* triclinic HfZrO$_{4}$ (001) [baddeleyite (001)] on top of cubic Si (100), coincidence cell 2: ML-r2SCAN+rVV10 interface dipole -0.89 eV